Surrogate-model predictions

P6/mmm YGa2(0001) on P63/mmc YSF(0001) by estimated r²SCAN+rVV10 (remark: this method failed a lab check: work of separation) -> work of separation 1.52 J/m²
NiAl(110) on a BiOCl(001) substrate by estimated r²SCAN+rVV10 (remark: this method failed a lab check: a work of adhesion's change between two substrates) -> work of separation 0.28 J/m²
P6/mmm TaB₂(101̄2) on an I4̄2d CuGaS₂(110) substrate by estimated r²SCAN+rVV10 (remark: this method failed a lab check: work of separation) -> work of separation 2.01 J/m²
P4mm BaTiO3(110) on P4/nmm LaCuOSe(100) by estimated r²SCAN+rVV10 -> work of separation 1.11 J/m²
P6₃/mmc Zr(101̄0) on a Cmcm Nb₂B₃(010) substrate by estimated r²SCAN+rVV10 -> work of separation 4.24 J/m²
R-3m NaScO2(0001) on I-42d CuInS2(101) by estimated r²SCAN+rVV10 -> work of separation 0.48 J/m²
Fm3̄m LaSe(100) on a P6₂22 NbGe₂(0001) substrate by estimated r²SCAN+rVV10 -> work of separation 1.97 J/m²
Fd3̄m PrMg₂(100) on a Pm3̄m RuAl(110) substrate by estimated r²SCAN+rVV10 -> work of separation 3.13 J/m²
Pm3̄m TiRu(100) on a P3̄m1 CaMg₂Bi₂(0001) substrate by estimated r²SCAN+rVV10 (remark: this method failed a lab check: work of separation) -> work of separation 2.37 J/m²
P6/mmm CoSn(0001) on a C2/m CuNbO₃(021) substrate by estimated r²SCAN+rVV10 (remark: this method failed a lab check: work of separation) -> work of separation 1.33 J/m²
P3̄m1 Ta₂C(011̄1) on an Immm Li₂PdO₂(001) substrate by estimated r²SCAN+rVV10 (remark: this method failed a lab check: work of separation) -> work of separation 2.23 J/m²
R-3m Bi(01-12) on Pna21 CdP2(100) by estimated r²SCAN+rVV10 (remark: this method failed a lab check: work of separation) -> work of separation 0.6 J/m²